Within ML-r2SCAN+U shifted to the HSE06 gap, Ba2Fe2AlF11 (P3_2) is found to have a refractive index at 589 nm of 1.52.
Within ML-r2SCAN+rVV10 shifted to the HSE06 gap, Rb3YNpH2S7 (P2/m) is found to have a refractive index at 589 nm of 2.21.